These calculated values have been blurred a little, so none is exact

{"formula": "zinc-blende InP", "case": "P monovacancy paired with the C-on-P substitution at nearest-neighbour distance", "xc": "approximate HSE06", "ε(+2/0) above the valence band maximum [eV]": 0.34}
{"formula": "monoclinic ZrO2", "case": "V_O vacancy beside germanium on the zirconium site", "xc": "approximate HSE06", "transition level above valence band (0/-1) [eV]": 3.84}
{"formula": "HfO2", "sg": "Pca21", "case": "La atom occupying a Hf site paired with La on the Hf site", "xc": "approximate HSE06", "remark": "the host may rearrange around La_Hf–La_Hf(+1)", "energy of the +1/0 transition above the valence band top [eV]": 1.15}
{"formula": "α-quartz SiO2", "case": "gallium on the silicon site next to sulfur substituting for oxygen", "xc": "approximate HSE06", "ε(+2/+1) above the valence band maximum [eV]": 1.61}
{"formula": "4H-SiC", "case": "F at a site normally held by C paired with substitutional P on the Si site at nearest-neighbour distance", "xc": "approximate HSE06", "transition level above valence band (+1/0) [eV]": 2.35}
{"formula": "wurtzite GaN", "case": "C on N's site next to F on N's site", "xc": "approximate HSE06", "+2/+1 level relative to the VBM [eV]": 0.24}
{"formula": "HfSiO4", "sg": "I41/amd", "case": "single Si vacancy next to one H atom in an interstitial position", "xc": "approximate HSE06", "remark": "the host may rearrange around v_Si–H_i(+1); the host may rearrange around v_Si–H_i(0)", "transition level above valence band (+1/0) [eV]": 2.47}
{"formula": "silicon", "case": "V_Si defect next to the In_Si substitutional defect", "xc": "approximate HSE06", "thermodynamic +1/0 level above the valence band [eV]": 0.76}
{"formula": "anatase TiO2", "case": "substitutional Mg on the Ti sublattice", "xc": "approximate HSE06", "thermodynamic 0/-2 level above the valence band [eV]": 0.59}
{"formula": "HfZrO4", "sg": "Pc", "case": "1NN complex of substitutional La on the Hf site with Y occupying one Zr site, an ordered alloy", "xc": "approximate HSE06", "remark": "the host may rearrange around La_Hf–Y_Zr(+2); the host may rearrange around La_Hf–Y_Zr(+1)", "+2/+1 level relative to the VBM [eV]": 0.82}
{"formula": "2H-MoS2", "sg": "P63/mmc", "case": "single P atom replacing S and the F-on-S substitution side by side", "xc": "approximate HSE06", "transition level above valence band (0/-1) [eV]": 1.38}
{"formula": "bixbyite In2O3", "case": "Mo on In's site next to Zr on In's site", "xc": "approximate HSE06", "transition level above valence band (+3/+2) [eV]": 2.6}
{"formula": "zircon, ZrSiO4", "case": "complex of F in place of one O atom and a vacant Zr site", "xc": "approximate HSE06", "remark": "the host may rearrange around F_O–v_Zr(+2); a lower state of F_O–v_Zr(+2) may be missing; the host may rearrange around F_O–v_Zr(+1)", "+2/+1 ionization level above the VBM [eV]": 0.54}
{"formula": "2H-WS2", "sg": "P63/mmc", "case": "hydrogen atom at an interstitial site", "xc": "approximate HSE06", "E(+1/0) − E_VBM [eV]": 1.18}
{"formula": "hexagonal La2O3", "sg": "P-3m1", "case": "hafnium substituting for lanthanum next to substitutional strontium on the lanthanum sublattice", "xc": "approximate HSE06", "ε(+1/0) − E_V [eV]": 0.11}
{"formula": "InGaZnO4", "sg": "P2/m", "case": "Sn substituting for Ga next to a missing Ga atom, an ordered alloy", "xc": "approximate HSE06", "remark": "the host may rearrange around Sn_Ga–v_Ga(+1)", "+1/-2 charge-state transition energy above the VBM [eV]": 1.06}